Estimated by a model fitted to DFT

Calculations on Co2MnSn(100) on top of TiO(20-1) with ML-estimated r2SCAN+rVV10 yield a separation work of 3.96 J/m^2.